compound & functional & remark & ε_s \\
\hline
amorphous W92Sr8 oxide & ML-r²SCAN & a learned potential made the glass & 11.5 \\
amorphous Ba50Si31Sr19 oxide & ML-r²SCAN & a learned potential made the glass & 13.0 \\
(Al0.84B0.16)2O3 glass & ML-r²SCAN & a learned potential made the glass & 7.7 \\
amorphous Sn79Sc21 oxide & ML-r²SCAN & a learned potential made the glass & 15.2 \\
amorphous Ga47Sn35In18 oxide & ML-r²SCAN & a learned potential made the glass & 13.7 \\
Al27.1Si9.2B7.4O28.1N28.1 glass & ML-r²SCAN & a learned potential made the glass & 8.4 \\
silicon-antimony-tellurium glass (35 at.% Si, 17 at.% Sb and 48 at.% Te) & ML-r²SCAN & a learned potential made the glass & 16.3 \\
Ge/W/Si-doped Ta2O5 glass (15 cation % Ge, 5 cation % W and 3 cation % Si) & ML-r²SCAN & a learned potential made the glass & 15.5 \\
Ti-Nb-Ta-O glass (cation ratio Ti:Nb:Ta = 66:26:8) & ML-r²SCAN & a learned potential made the glass & 28.8 \\
calcium-silicon-tellurium-sulfur glass (32 at.% Ca, 14 at.% Si, 42 at.% Te and 12 at.% S) & ML-r²SCAN & a learned potential made the glass & 14.3 \\
amorphous Nb29W26Zr25N20 oxide & ML-r²SCAN & a learned potential made the glass & 14.8 \\
Zn-Ge-In-O glass (cation ratio Zn:Ge:In = 48:46:6) & ML-r²SCAN & a learned potential made the glass & 10.8 \\
Si/W-doped SnO2 glass (13 cation % Si and 10 cation % W) & ML-r²SCAN & a learned potential made the glass & 13.1 \\
amorphous B35Si33La19Ti13 oxynitride with 42% N & ML-r²SCAN & a learned potential made the glass & 11.9 \\
amorphous Si44Al23Cu18Na15 oxide & ML-r²SCAN & a learned potential made the glass & 6.21 \\
amorphous Zr82Hf11Ta7 oxide & ML-r²SCAN & a learned potential made the glass & 23.5 \\
Ti-Nb-Lu-O glass (cation ratio Ti:Nb:Lu = 64:22:14) & ML-r²SCAN & a learned potential made the glass & 26.7 \\
amorphous Ge40As20Se40 & ML-r²SCAN & a learned potential made the glass & 17.0 \\
Al-Si-Y-O glass (cation ratio Al:Si:Y = 48:28:24) & ML-r²SCAN & a learned potential made the glass & 9.2 \\
amorphous Ta41Y34Hf25 oxide & ML-r²SCAN & a learned potential made the glass & 19.4 \\
amorphous Zn68Sn23Ga9 oxide & ML-r²SCAN & a learned potential made the glass & 13.7 \\
Hf32.7Al4O46.8N16.4 glass & ML-r²SCAN & a learned potential made the glass & 21.2 \\
amorphous Zn58Pb36Si6 oxide & ML-r²SCAN & a learned potential made the glass & 15.9 \\
amorphous Si55Y34Al11 oxide & ML-r²SCAN & a learned potential made the glass & 8.7 \\
La-Al-Hf-O glass (cation ratio La:Al:Hf = 45:33:22) & ML-r²SCAN & a learned potential made the glass & 18.7 \\
In-Zn-Al-O glass (cation ratio In:Zn:Al = 73:18:9) & ML-r²SCAN & a learned potential made the glass & 15.1 \\
copper-tungsten-carbon-hydrogen glass (36 at.% Cu, 19 at.% W, 34 at.% C and 11 at.% H, 2.497 g/cm3) & ML-r²SCAN & a learned potential made the glass & 15.6 \\
Si24.4B17.7O23.2N34.8 glass & ML-r²SCAN & a learned potential made the glass & 5.70 \\
germanium-arsenic-antimony-sulfur glass (8 at.% Ge, 11 at.% As, 14 at.% Sb and 67 at.% S) & ML-r²SCAN & a learned potential made the glass & 10.3 \\
tin-arsenic-sulfur glass (8 at.% Sn, 40 at.% As and 52 at.% S) & ML-r²SCAN & a learned potential made the glass & 12.2 \\
Al-Hf-Ba-O glass (cation ratio Al:Hf:Ba = 74:14:12) & ML-r²SCAN & a learned potential made the glass & 10.4 \\
(Ti0.74Hf0.26)O2 glass & ML-r²SCAN & a learned potential made the glass & 27.3 \\